Estimates for ideal, clean interfaces

compound, method, remark, separation work [J m⁻²]
TmMg (110)/NiSi₂ (111) interface, ML-predicted r2SCAN+rVV10, -, 2.97
Pd₄S (001)/TbZn (110) interface, ML-predicted r2SCAN+rVV10, -, 3.78
P63/mmc Ti2GaN(0001) on P6/mmm ZrB2(10-11), ML-predicted r2SCAN+rVV10, -, 4.17
Co₂MnAl (100)/Sb₂Se₃ (100) interface, ML-predicted r2SCAN+rVV10, this method failed a lab check: work of separation, 2.06